Estimates from a network trained on simulations

Crystal  Space group  Functional  Elastic tensor component C13 [GPa]
Ba₂La₄Ta₄P₃IrC₃  I-4  ML-r²SCAN  48
AgUF₄  P2₁/c  ML-r²SCAN+U  53
Ca3Ni4In2  C2/m  ML-r²SCAN  41
Zr3Zn2Al  Cmmm  ML-r²SCAN  105
LaSi₁₅Mo₈Os₂  P6₃/m  ML-r²SCAN  114
Nb4Ir4Si7  I4/mmm  ML-r²SCAN  145
Mg4PdAu3  R-3m  ML-r²SCAN  52
LiAgV₂O₄F₄  P2/c  ML-r²SCAN  47
NbBiGa  P4/nmm  ML-r²SCAN  53
Na4ScO4  I-42m  ML-r²SCAN  37
VCrB₂  P2₁/m  ML-r²SCAN  138
Y₂SiSnSe₃S₃  P-42₁m  ML-r²SCAN  35
K₂CaAs₂O₇  P2₁/c  ML-r²SCAN  27
Sr₄Be₃C₅  P-1  ML-r²SCAN  34
InGa4As5  R-3  ML-r²SCAN+rVV10  35
AlSi₂SnS₆  P-31m  ML-r²SCAN+rVV10  11
Fr₉Cs₃YSc₃O₁₂  Cmmm  ML-r²SCAN  22
SrNiRuO₆  C2  ML-r²SCAN+U  68
Cd₆MoW₃Se₁₁S₃  P-6m2  ML-r²SCAN  21
Hf₅Sn₃Ge  P6₃/mcm  ML-r²SCAN  62
Zr₂Ag₄NiAl  Pmmm  ML-r²SCAN  97
NbCoCu3Ir3S14  P-6m2  ML-r²SCAN  70
AgInSe2  P21  ML-r²SCAN+rVV10  31
HoCo12B6  R-3m  ML-r²SCAN  131
Ni₆CoP  P4/mmm  ML-r²SCAN  175
Er2RuIn  P4/mmm  ML-r²SCAN  67
Zr7Ge  Pmm2  ML-r²SCAN  73
MgAlTeO₆  P-31c  ML-r²SCAN  74
Li₂Mn(NH₂)₄  P2₁/c  ML-r²SCAN  14
La₆CuAu₅  P-62m  ML-r²SCAN  52
Ti7GaSi2B2  I4/mcm  ML-r²SCAN  77
TiAuMn  P6₃/mmc  ML-r²SCAN  63